ML estimates for materials that may not exist (not calculations):

Calculations on YSc$_{5}$Mg$_{4}$ (No. 123) with ML-r²SCAN yield a plasma frequency of 2.82 eV. Calculations on La$_{6}$Hf$_{2}$InNi$_{9}$As$_{12}$ (No. 119) with ML-r²SCAN yield a plasma frequency of 2.35 eV. With ML-r²SCAN, we obtain for Ca$_{3}$GaAlSn$_{2}$ (No. 44) a plasma frequency of 2.59 eV. With ML-r²SCAN, we obtain for Ca$_{4}$Sn$_{2}$Bi$_{2}$Mo$_{3}$N$_{6}$ (No. 1) a plasma frequency of 2.81 eV. Calculations on In$_{8}$CSe$_{3}$S$_{3}$ (No. 166) with ML-r²SCAN yield a plasma frequency of 2.47 eV. Calculations on Y4CuAg2Al (R-3m) with ML-r²SCAN yield a plasma frequency of 3.62 eV. With ML-r²SCAN, we obtain for La$_{5}$PtIn$_{2}$ (No. 55) a plasma frequency of 1.95 eV. Calculations on Ti4RuPt (C2/c) with ML-r²SCAN yield a plasma frequency of 2.48 eV. With ML-r2SCAN+rVV10, we obtain for BaCa$_{2}$Ir (No. 63) a plasma frequency of 2.47 eV. With ML-r²SCAN, we obtain for Mn2CuAu9 (P4/mmm) a plasma frequency of 5.93 eV. With ML-r²SCAN, we obtain for Sc$_{3}$MgSe (No. 221) a plasma frequency of 2.56 eV. Calculations on ZrTaTe2Pd2 (P-31m) with ML-r²SCAN yield a plasma frequency of 2.91 eV. Calculations on Y$_{4}$PdGa$_{12}$ (No. 229) with ML-r²SCAN yield a plasma frequency of 3.50 eV. With ML-r²SCAN, we obtain for La$_{3}$PtAl$_{3}$Sn$_{2}$ (No. 189) a plasma frequency of 2.78 eV. With ML-r²SCAN, we obtain for CuV$_{2}$S$_{4}$ (No. 12) a plasma frequency of 1.55 eV. Calculations on YScGa$_{6}$ (No. 123) with ML-r²SCAN yield a plasma frequency of 6.59 eV. Calculations on Mg$_{5}$Fe (No. 12) with ML-r²SCAN yield a plasma frequency of 4.22 eV. With ML-PBEsol, from the Fermi surface, we obtain for FeVAs2 (Cmmm, orthorhombic) a mean plasma frequency of 2.65 eV. With ML-r²SCAN, we obtain for NdPdSb2 (P4/nmm) a plasma frequency of 4.04 eV. Calculations on LuCoN$_{2}$ (No. 38) with ML-r²SCAN yield a plasma frequency of 2.21 eV. With ML-r²SCAN, we obtain for Mn$_{3}$Co (No. 63) a plasma frequency of 2.90 eV. With ML-r²SCAN, we obtain for Sc$_{5}$MgZn$_{4}$ (No. 123) a plasma frequency of 3.55 eV. Calculations on Y$_{2}$FeGaC (No. 123) with ML-r²SCAN yield a plasma frequency of 2.77 eV. With ML-r²SCAN, we obtain for CaMg$_{2}$Pd$_{2}$Sn$_{2}$ (No. 166) a plasma frequency of 5.03 eV.